C44H24N4 (P-1) by ML-r²SCAN+rVV10 (remark: without LO-TO splitting) -> highest optical phonon frequency at Γ 3252 1/cm
Na (110)/TiAl-terminated antiperovskite-type Ti3AlC (001) stack by ML-r²SCAN+rVV10 (remark: this method failed a lab check) -> work of separation (WoS) 1.0 J m⁻²
Ag2ZnSiSe4 (I-4), Zn on Ag's site by ML-r²SCAN with HSE06 band edges (remark: further charges may be stable) -> (0/+1) donor level above the valence band 2.0 eV
Pd (111)/single-layer Bi2Te3 by ML-r²SCAN+rVV10 with HSE06 band edges (remark: this method failed a lab check) -> n-SBH -0.4 eV
NiCoIn6Sc8 (P4/mmm) by ML-r2SCAN -> predicted E_gap 0.0 eV
amorphous Si-B-O-N (cation ratio Si:B = 89:11, N/(N+O) = 0.36) by ML-r²SCAN+rVV10 (remark: a learned potential made the glass) -> mass density ρm 2.5 g/cm3
amorphous Zn60Ge31Hf9 oxide by ML-r²SCAN+rVV10 (remark: a learned potential made the glass) -> Young's modulus 90 GPa
rock-salt lithium hydride by ML-HSE06 -> predicted E_gap 3.9 eV
amorphous In–Te–Se–S (10 at.% In, 30 at.% Te, 51 at.% Se and 9 at.% S) by ML-r2SCAN (remark: a learned potential made the glass) -> static dielectric constant 22
AgRa2F8 (Immm), interstitial Ag by ML-r²SCAN with HSE06 band edges (remark: further charges may be stable) -> (0/+1) donor level above the valence band 2.3 eV
VHfB4 (Immm) by ML-r2SCAN -> intrinsic resistivity at 300 K 10 μΩ·cm
junction between SrZrO3 and KNbO3, coherently strained to (001)-oriented KTaO3 by an ML model of a dielectric-dependent hybrid+SOC (remark: this method failed a lab check) -> conduction-band offset (KNbO3 minus SrZrO3) -2.6 eV
Sn2Mg2As3N(100) slab (C2), from the bulk band edges by ML-HSE06 -> ionisation energy 5.3 eV
Ga2Ag2Se3S (P-4m2) by an ML model of an optimally tuned hybrid with spin-orbit coupling -> predicted E_gap 1.6 eV
Pa-3 RuSe2(100) on P-1 Nb2Se9(001) by ML-r²SCAN+rVV10 (remark: this method failed a lab check) -> work of interfacial separation 0.9 J m⁻²
Al (111)/Sr-terminated orthorhombic perovskite-type SrHfO3 (101) stack by ML-r²SCAN+rVV10 (remark: this method failed a lab check) -> work of separation (WoS) 1.1 J m⁻²
P4/nmm InBi (001) contact to P212121 Ag2GeO3 (001) by ML-r²SCAN+rVV10 with HSE06 band edges (remark: this method failed a lab check) -> n-SBH 0.1 eV
Im-3m Ta (111) contact to P4/nmm BaHfN2 (001) by ML-r²SCAN+rVV10 with HSE06 band edges (remark: this method failed a lab check) -> n-SBH 0.0 eV
amorphous Ni72W15Zr13 by ML-r2SCAN (remark: a learned potential made the glass) -> ΔEf -0.1 eV per atom
amorphous Si-Ca-O-N (cation ratio Si:Ca = 95:5, N/(N+O) = 0.45) by ML-r²SCAN with HSE06's shift (remark: a learned potential made the glass; this method failed a lab check) -> predicted band gap energy by the Tauc method 5.2 eV
YMo3B4O12 (R32), evaluated at temperature T = 300 K by ML-r²SCAN+U -> lattice thermal conductivity κ_pure of isotopically pure material 4 W m⁻¹ K⁻¹
junction between AlxGa1−xAs (x = 0.625) and GaAs1−xSbx (x = 0.5625), coherently strained to (110)-oriented GaAs by ML-HSE06+SOC (remark: this method failed a lab check) -> valence-band offset (Al0.625Ga0.375As minus GaAs0.4375Sb0.5625) -1.1 eV
Nb12N13 (C2/m) by ML-HSE06 -> predicted E_gap 0.0 eV
amorphous Co–Zr–B (64 at.% Co, 16 at.% Zr and 20 at.% B) by ML-r2SCAN (remark: a learned potential made the glass) -> mass density ρm 7.9 g/cm3